# Machine-learning estimates for possibly hypothetical materials

rhombohedral Bi2Te2S(0001) contacted by hexagonal Ti(10-10) was studied in ML-r²SCAN+rVV10 with HSE06 band edges (remark: this method failed a lab check), where its electron injection barrier equals -0.51 eV.

Within ML-r²SCAN+rVV10 with HSE06 band edges, cubic In2O3(100) contacted by cubic ScS(100) (remark: this method failed a lab check) is found to have an electron injection barrier of -0.58 eV.